Rough figures, taken from calculations and perturbed at random.

In approximate HSE, the metastable (-1/-2) double acceptor level below the conduction band associated with the (Va_Ga + Zn_Ga) complex in gallium(III) antimonide is 0.06 eV.
For a system consisting of La on Zr's site next to Y on Zr's site in monoclinic ZrO2 (P21/c), the approximate HSE metastable (0/-1) acceptor level below the conduction band is 4.06 eV.
The value we adopt for the approximate HSE metastable (+3/+2) triple donor level below the conduction band of the (O_i + Ta_Hf) complex in hafnium zirconate (No. 7, an ordered alloy) (remark: the host may rearrange around Ta_Hf–O_i(+3)) is about 5.15 eV.
The predicted metastable (-2/-3) triple acceptor level below the conduction band for the (O_i + H_i) complex in cubic yttrium sesquioxide, using approximate HSE, is 3.79 eV.
For the (H_i + C_O) complex in hafnium(IV) oxide (No. 29), the metastable (+3/+2) triple donor level below the conduction band at the approximate HSE level of theory is about 2.88 eV.
In the approximate HSE description of the (H_i + Va_O) complex in cubic scandium sesquioxide (No. 206), the metastable (+3/+2) triple donor level below the conduction band is about 2.1 eV.
In the case of the (La_Hf + C_O) complex in hafnium zirconate (No. 7, an ordered alloy), the metastable (0/-1) acceptor level below the conduction band from approximate HSE is about 2.42 eV.
For the metastable (0/-1) acceptor level below the conduction band for the (Sc_Hf + Sc_Hf) complex in baddeleyite-type hafnium(IV) oxide, the approximate HSE value is about 3.7 eV.
Note on Ba on Hf's site in monoclinic HfO2 (P21/c): metastable (-1/-2) double acceptor level below the conduction band with approximate HSE is 4.27 eV.
Next is the (Va_O + Nb_Ti) complex in rutile titanium(IV) oxide (No. 136) (remark: sensitive to the host's soft mode), where approximate HSE puts the metastable (+1/0) donor level below the conduction band at about 0.93 eV.
The approximate HSE prediction for the metastable (-1/-2) double acceptor level below the conduction band of the (H_i + Va_Hf) complex in zircon-type hafnium(IV) silicate is 5.26 eV.
The approximate HSE number for the metastable (-2/-3) triple acceptor level below the conduction band of the (Y_Hf + Mg_Hf) complex in hafnium(IV) oxide (No. 29) is 4.41 eV.
The approximate HSE metastable (0/-1) acceptor level below the conduction band for the (F_O + Al_Hf) complex in hafnium(IV) oxide (No. 29) is 0.40 eV.
Note that the approximate HSE metastable (0/-1) acceptor level below the conduction band for the (F_i + C_Si) complex in 4H-carborundum (No. 186) (remark: the host may rearrange around C_Si–F_i(0); C_Si–F_i can rearrange into a lower defect) is about 1.8 eV.
We consider the (Si_N + Ge_Si) complex in β-trisilicon tetranitride (No. 176) (remark: some electrons of Ge_Si–Si_N(-3) may be the host's own; Ge_Si–Si_N can rearrange into a lower defect), for which the approximate HSE metastable (-2/-3) triple acceptor level below the conduction band is about 0.82 eV.
The predicted metastable (0/-1) acceptor level below the conduction band for the (O_i + O_i) complex in indium gallium zinc oxide (No. 10, an ordered alloy), using approximate HSE, is -0.09 eV.
Note on S on O's site next to a vacancy of Si in alpha-quartz SiO2 (P3221): metastable (+2/+1) double donor level below the conduction band with approximate HSE is 2.89 eV.
